Formula	Space group	Theory	Static dielectric constant
Ag<sub>2</sub>CdGeS<sub>4</sub>	#82	ML-DFT-r2SCAN	9
gadolinium oxyorthosilicate (Gd<sub>2</sub>SiO<sub>5</sub>)	#15	ML-DFT-r2SCAN	12
zinc silicon nitride (ZnSiN<sub>2</sub>)	#122	ML-DFT-r2SCAN	9
Cu<sub>2</sub>WO<sub>4</sub>	#141	ML-r²SCAN+U, with HSE06's ε∞	8